Estimates, from a fitted model

Table. ML-estimated microhardness [HV].
KLi2AsO4: 260
Sc2Pd2CRh4: 587
ZrScNbVFe: 506
Nb4GaO3: 660
AgYGe: 400
HfAl8GeC8: 1100
CrNi3O4: 900
monoclinic SmN2 (C2/c, #15): 1100
BrLuO4: 340
LaFeO2: 553
Hf3Al0.46Si1.54: 1100
LaPtSbO6: 715
SrLuAgO3: 548
Mn0.6Fe2.4Sn: 430
Tl4Ni3As: 250
Ge3N2: 800
Ta0.9V0.1Si2: 1500
Hf2NSi: 900
Be2Si: 1300
ScRh3B0.68C0.32: 900
zirconium monogermanide (ZrGe): 800
YNiO: 900
Rh0.95Al0.05Sn: 651
La3Al5O12: 1400
Ce0.8Y0.2O1.926: 900
Mn2.15Ir4.3Rh0.7B2: 696
CaIn6Ni6: 673
Cu1.1Pt0.83Pd0.14Bi0.8245Sc0.1455S2.96: 170
Hf0.26Ta0.74C0.94: 2000